Estimates, from a fitted model

Properties of Mn<sub>3</sub>Re<sub>3</sub>Si<sub>7</sub>O<sub>23</sub>
ML-estimated volume per atom: 11.80 Å³
Per our discussion, Rb<sub>2</sub>Mg(SeO<sub>3</sub>)<sub>2</sub> has an ML-estimated atomic volume of 16.06 Å³/atom.